Rough figures, taken from calculations and perturbed at random

Crystal; Symmetry; System; Theory; Remark; Result
orthorhombic HfO2; Pca21; (Mg_Hf–H_i) defect complex; approximate HSE06; -; E_b for (Mg_Hf–H_i)^{3-} formed from Mg_Hf^{2-} + H_i^{1-} (positive if bound) -0.21 eV
HfZrO4; Pc; La on Hf's site next to Sr on Hf's site, an ordered alloy; approximate HSE06; the host may rearrange around La_Hf–Sr_Hf(-1); E_b for (La_Hf–Sr_Hf)^{1-} formed from La_Hf^{1-} + Sr_Hf^{0} (positive if bound) -0.09 eV
monoclinic InGaZnO4; P2/m; (Va_O–Va_Zn) defect complex, long-range-ordered alloy; approximate HSE06; -; E_b for (Va_O–Va_Zn)^{0} formed from Va_O^{2+} + Va_Zn^{2-} (positive if bound) 2.09 eV
wurtzite GaN; P63mc; Cd on Ga's site next to Mg on Ga's site; approximate HSE06; -; E_b for E_F at the VBM (positive if bound) 0.34 eV
4H-SiC; P63mc; (P_Si–Va_Si) defect complex; approximate HSE06; "P_Si–v_Si can rearrange into a lower defect; v_Si can rearrange into a lower defect"; E_b for (P_Si–Va_Si)^{1-} formed from P_Si^{1+} + Va_Si^{2-} (positive if bound) 0.62 eV
alpha-quartz SiO2; -; (S_O–Zr_Si) defect complex; approximate HSE06; "S_O–Zr_Si(+3) may not be converged; S_O(+2) may not be converged; the host may rearrange around S_O(+2)"; E_b for E_F at the VBM (positive if bound) 2.69 eV
beta-Ga2O3; -; (Fe_Ga–H_i) defect complex; approximate HSE06; -; E_b for (Fe_Ga–H_i)^{0} formed from Fe_Ga^{1-} + H_i^{1+} (positive if bound) 0.69 eV
bixbyite In2O3; Ia-3; (N_O–Si_In) defect complex; approximate HSE06; -; E_b for neutral defects (positive if bound) 1.14 eV
periclase (MgO); -; (Va_Mg–Va_O) defect complex; approximate HSE06; -; E_b for (Va_Mg–Va_O)^{2-} formed from Va_Mg^{2-} + Va_O^{0} (positive if bound) 0.31 eV
monoclinic ZrO2; P21/c; C on O's site next to a vacancy of O; approximate HSE06; "C_O–v_O(+8) is lower with its parts further apart; the host may rearrange around C_O–v_O(+8); C_O–v_O(+8) may not be converged; C_O(+6) may not be converged"; E_b for (C_O–Va_O)^{8+} formed from C_O^{6+} + Va_O^{2+} (positive if bound) -2.09 eV
wurtzite AlN; -; (Si_Al–Zn_Al) defect complex; approximate HSE06; -; E_b for (Si_Al–Zn_Al)^{0} formed from Si_Al^{1+} + Zn_Al^{1-} (positive if bound) 0.78 eV
rutile (TiO2); -; (Al_Ti–Nb_Ti) defect complex; approximate HSE06; sensitive to the host's soft mode; E_b for (Al_Ti–Nb_Ti)^{1-} formed from Al_Ti^{1-} + Nb_Ti^{0} (positive if bound) -0.16 eV